| Compound | Space group | Case | Method | Remark | Result |
|---|---|---|---|---|---|
| tetragonal ClH2Rb3 | #123 | - | ML-r²SCAN+rVV10 | - | estimated band-gap energy 3.42 eV |
| tetragonal Ba3In2O5Te | #123 | - | ML-r²SCAN | - | shear modulus of elasticity 38.6 GPa |
| amorphous Hf0.46Si0.45La0.09O1.955 | - | - | ML-r²SCAN | a learned potential made the glass | estimated energy gap including band tails 4.36 eV |
| GaN/Mg0.25Cd0.125Zn0.625O on GaN(10−10) | - | - | ML-HSE06 + SOC | this method failed a lab check | Ev(GaN) - Ev(Mg0.25Cd0.125Zn0.625O) 0.14 eV |
| orthorhombic AuCoLa(101) | #63 | - | ML-r²SCAN | - | surface energy σ 0.94 J m⁻² |
| orthorhombic Bi4MnO8Pt | #73 | - | ML-r²SCAN | - | enthalpy of formation -1.24 eV/atom |
| monoclinic CuLa2O6Pt | #11 | V_O center | ML-HSE | further charges may be stable | E(+/0) - E_VBM 0.75 eV |
| fcc Au(111)/orthorhombic Sr2Ge(001) contact | - | - | ML-r²SCAN+rVV10 with HSE06 band edges | this method failed a lab check | electron barrier height 0.58 eV |
| triclinic Br13Cs5KPuSn2 | #2 | - | ML-HSE | - | estimated band-gap energy 2.79 eV |
| amorphous Al0.73Zr0.22Ti0.05O1.635 | - | - | ML-r²SCAN+rVV10 | a learned potential made the glass | energy of formation ΔEf -3.33 eV/atom |
| tetragonal BMg3N3(211) | #123 | from the bulk band edges | ML-r²SCAN | - | ionization energy 3.25 eV |
| amorphous Ge0.41Sb0.29Se0.3 | - | - | an ML model of a learned potential | - | mass density 5.18 g cm⁻³ |